# ML estimates for real and hypothetical materials

crystal & space group & case & theory & remark & transition level above valence band (+1/0) [eV] \\
\hline
YMnFePdO6 & P-1 & Y vacancy & ML-r2SCAN with HSE06 band edges & further charges may be stable & 0.60 \\
Al$_{2}$RhO$_{5}$ & Pnnm, orthorhombic & Si atom occupying an Al lattice site & ML-r2SCAN with HSE06 band edges & further charges may be stable & 1.52 \\
Au$_{2}$O$_{3}$ & Fdd2, orthorhombic & interstitial H & ML-r2SCAN with HSE06 band edges & further charges may be stable & 1.92 \\
Mg2Si & Fm-3m & Al on Mg's site & ML-r2SCAN with HSE06 band edges & further charges may be stable & 0.55 \\
Ag2CdSnTe3S & P1 & Li on Cd's site & ML-hybrid DFT (HSE06) & further charges may be stable & 0.01 \\
LiAsF$_{6}$ & R$\bar{3}$, rhombohedral & Cl atom occupying a F lattice site & ML-r2SCAN with HSE06 band edges & further charges may be stable & 2.21 \\
ZnSnSbAs & Cc, monoclinic & Al atom occupying a Zn lattice site & ML-r2SCAN+rVV10 with HSE06 band edges & further charges may be stable & 0.51 \\
Zn$_{3}$O$_{2}$Se & Cc, monoclinic & antisite O on the Zn sublattice & ML-r2SCAN+rVV10 with HSE06 band edges & further charges may be stable & 0.65 \\
V2Cr3P4O24 & C2/m & Cl on O's site & ML-DD-RSH-CAM & further charges may be stable & 1.47 \\
InPO4 & Cmcm & Sn on In's site & ML-r2SCAN with HSE06 band edges & further charges may be stable & 3.73 \\
Ca$_{2}$ZrTiSi$_{2}$O$_{10}$ & P$\bar{1}$, triclinic & Pm atom occupying a Ca lattice site & ML-hybrid DFT (HSE06) & further charges may be stable; 4f levels left out & 3.96 \\
K$_{2}$Sb$_{2}$TeS$_{3}$ & P1, triclinic & K self-interstitial & ML-hybrid DFT (HSE06) & further charges may be stable & 1.52 \\
Be$_{4}$ZnSe$_{5}$ & R3m, rhombohedral & antisite Se on the Be sublattice & ML-hybrid DFT (HSE06) & further charges may be stable & 0.55 \\
MgZn$_{2}$S$_{3}$ & Imm2, orthorhombic & Al atom occupying a Zn lattice site & ML-hybrid DFT (HSE06) & further charges may be stable & 3.66 \\
MgGa$_{2}$SnO$_{6}$ & P$\bar{1}$, triclinic & O vacancy & ML-DD-RSH-CAM & further charges may be stable & 4.01 \\
LiBa$_{2}$ReN$_{4}$ & P2$_{1}$/m, monoclinic & Ba self-interstitial & ML-hybrid DFT (HSE06) & further charges may be stable & 2.81 \\
RaSi$_{4}$O$_{9}$ & P321, trigonal & P atom occupying a Si lattice site & ML-r2SCAN with HSE06 band edges & further charges may be stable & 5.19 \\
ZnWO4 & I41/a & O vacancy & ML-r2SCAN with HSE06 band edges & further charges may be stable & 3.51 \\
V2O5 & Cc & interstitial H & ML-r2SCAN with HSE06 band edges & further charges may be stable & 2.57 \\
SrAg$_{2}$O$_{2}$ & I4$_{1}$/amd, tetragonal & Ag vacancy & ML-hybrid DFT (HSE06) & further charges may be stable & 0.24 \\
Y$_{3}$IrO$_{6}$ & R$\bar{3}$, rhombohedral & Cl atom occupying an O lattice site & ML-hybrid DFT (HSE06) & further charges may be stable & 1.72 \\
Nb$_{2}$NiRuSn$_{2}$ & I$\bar{4}$2d, tetragonal & Sb atom occupying a Sn lattice site & ML-r2SCAN with HSE06 band edges & further charges may be stable & 0.57 \\
CaMg$_{2}$Zn$_{9}$As$_{8}$ & P$\bar{1}$, triclinic & Zn self-interstitial & ML-r2SCAN+rVV10 with HSE06 band edges & further charges may be stable & 0.59 \\
Rb$_{2}$U$_{3}$O$_{8}$(TeO$_{3}$)$_{2}$ & P$\bar{1}$, triclinic & antisite U on the Rb sublattice & ML-DD-RSH-CAM & further charges may be stable & 3.98 \\